Machine-learning estimates, not calculations

At the surrogate HSE06 level, the Al_Hf-N_i pair in monoclinic HfO2 (P21/c) shows a binding energy (attraction positive) for Al_Hf(+1) + N_i(+3) → Al_Hf–N_i(+4) of 2.31 eV.

According to ML-estimated HSE06, a nearest-neighbor pair of S at a C site and a F_Si substitution in 4H-SiC has a E_B (neutral) of 4.53 eV.